Surrogate-model predictions

Task: estimate the ML-estimated r²SCAN+rVV10 result for Mg-ended cubic perovskite-type KMgF₃(001) covered by CoAl(110) (remark: this method failed a lab check: a work of adhesion's change between two substrates).
Answer: W_sep 0.5 J m-2

Task: estimate the ML-estimated r²SCAN+rVV10 result for the Fm3̄m Co₂FeSi(110)/P4₁32 Nb₃Al₂C(110) interface.
Answer: W_sep 4.42 J m-2

Q: What does ML-estimated r²SCAN+rVV10 give for the Fm3̄m Ag(100)/Cmcm FeAl₆(001) interface?
A: The W_sep is 2.07 J m-2.

Q: What does ML-estimated r²SCAN+rVV10 give for Im-3m Na(110) on I4/mmm Ca4Sb2O(001) (remark: this method failed a lab check: work of separation)?
A: The W_sep is 0.43 J m-2.

Task: estimate the ML-estimated r²SCAN+rVV10 result for Pnma PtGe(101) on Pm-3m MgAg(100).
Answer: W_sep 2.6 J m-2

Task: estimate the ML-estimated r²SCAN+rVV10 result for the Im3̄m V(111)/R3̄c Al₂O₃(0001) interface (remark: this method failed a lab check: work of separation).
Answer: W_sep 2.44 J m-2

Q: What does ML-estimated r²SCAN+rVV10 give for the P6/mmm YB₂(101̄0)/P2₁/c MoO₂(010) interface?
A: The W_sep is 3.4 J m-2.

Q: What does ML-estimated r²SCAN+rVV10 give for P-3m1 CaI2(0001) on P4mm BaTiO3(110)?
A: The W_sep is 0.27 J m-2.

Q: What does ML-estimated r²SCAN+rVV10 give for the P6₃mc ZnO(112̄0)/Pna2₁ ZnGeN₂(010) interface?
A: The W_sep is 3.34 J m-2.

Task: estimate the ML-estimated r²SCAN+rVV10 result for the P4/mmm FePt(001)/P2₁/m HfSe₃(001) interface (remark: this method failed a lab check: work of separation).
Answer: W_sep 2.28 J m-2

Task: estimate the ML-estimated r²SCAN+rVV10 result for the F4̄3m CdS(110)/Fm3̄m Na₂Se(111) interface.
Answer: W_sep 0.43 J m-2

Q: What does ML-estimated r²SCAN+rVV10 give for the Fm3̄m ScSb(100)/Cmcm ScGe₂(010) interface?
A: The W_sep is 1.44 J m-2.

Task: estimate the ML-estimated r²SCAN+rVV10 result for the Cmmm CdUO₄(010)/R3m InSe(0001) interface.
Answer: W_sep 0.27 J m-2

Q: What does ML-estimated r²SCAN+rVV10 give for the Fd3̄m Si(111)/F4̄3m GaN(111)A interface?
A: The W_sep is 3.58 J m-2.

Task: estimate the ML-estimated r²SCAN+rVV10 result for P63/mmc Pt2Si3(10-10) on P6/mmm YB2(11-20).
Answer: W_sep 3.49 J m-2

Task: estimate the ML-estimated r²SCAN+rVV10 result for the I4/mmm ZrH₂(101)/C2/c Cu₆Sn₅(001) interface.
Answer: W_sep 1.77 J m-2

Q: What does ML-estimated r²SCAN+rVV10 give for the I4/mmm WSi₂(001)/I4₁/amd HfSiO₄(101) interface (remark: this method failed a lab check: work of separation)?
A: The W_sep is 1.32 J m-2.

Task: estimate the ML-estimated r²SCAN+rVV10 result for Pm-3n W(110) on Fm-3m KF(100) (remark: this method failed a lab check: work of separation).
Answer: W_sep 0.66 J m-2

Q: What does ML-estimated r²SCAN+rVV10 give for the R3̄c Ni₃C(011̄2)/Pm3̄m AuZn(110) interface?
A: The W_sep is 3.28 J m-2.

Task: estimate the ML-estimated r²SCAN+rVV10 result for the Pmmn Cu₃Sn(100)/Fm3̄m Co₂MnSi(110) interface.
Answer: W_sep 3.08 J m-2

Task: estimate the ML-estimated r²SCAN+rVV10 result for the Fm3̄m SrF₂(111)/I4̄2d AgInS₂(101) interface.
Answer: W_sep 0.41 J m-2

Task: estimate the ML-estimated r²SCAN+rVV10 result for the Pm3̄m KMgF₃(100)/P4/nmm SrHCl(001) interface.
Answer: W_sep 0.54 J m-2

Task: estimate the ML-estimated r²SCAN+rVV10 result for the I4/mmm NbGa₃(001)/Pmn2₁ Cu₂HgSiS₄(010) interface (remark: this method failed a lab check: work of separation).
Answer: W_sep 1.23 J m-2

Task: estimate the ML-estimated r²SCAN+rVV10 result for the I4̄2d CdSiAs₂(101)/P6₃mc InN(112̄0) interface.
Answer: W_sep 0.69 J m-2